Estimates for ideal, clean interfaces

{"formula": "Ru2Si(010) (Pnma)/divanadium carbide (110) (Pbcn) junction", "xc": "surrogate r²SCAN+rVV10", "work of separation (WoS) [J/m²]": 5.07}